Estimates for ideal, clean interfaces

estimated r2SCAN+rVV10 predicts that Pd$_{4}$S(100) grown on LaZn(110) has an interfacial work of separation of 3.53 J/m^2. estimated r2SCAN+rVV10 predicts that P4/mmm MnIr(112) on Fm-3m Yb(100) has an interfacial work of separation of 3.09 J/m^2. estimated r2SCAN+rVV10 predicts that KZnF$_{3}$(110) grown on Sc$_{2}$Te$_{3}$(001) has an interfacial work of separation of 0.98 J/m^2. estimated r2SCAN+rVV10 gives In(101) grown on CuScO$_{2}$(10$\bar{1}$0) (remark: this method failed a lab check: work of separation) an interfacial work of separation of 0.64 J/m^2. estimated r2SCAN+rVV10 predicts that Zr$_{5}$Al$_{3}$C(10$\bar{1}$0) grown on Sr$_{2}$Nb$_{5}$O$_{9}$(001) has an interfacial work of separation of 1.74 J/m^2. estimated r2SCAN+rVV10 gives NiB(010) grown on TbHg(100) an interfacial work of separation of 3.21 J/m^2. estimated r2SCAN+rVV10 predicts that TiAl(101) grown on Cu$_{3}$Al(021) has an interfacial work of separation of 3.32 J/m^2. estimated r2SCAN+rVV10 predicts that V$_{2}$B$_{3}$(010) grown on Mo$_{2}$N(001) has an interfacial work of separation of 6.42 J/m^2.